amorphous Ge36In23Te41 by ML-r2SCAN with HSE06's shift (remark: a learned potential made the glass; this method failed a lab check) => predicted Tauc gap 0.3 eV